Neural-network predictions (not first-principles results).

Within ML-r²SCAN+rVV10 with HSE06 band edges, Cu vacancy in RbTlCu2S3 (Fddd) (in the growth that favours it most) (remark: further charges may be stable) is found to have a midgap formation energy of 0.40 eV.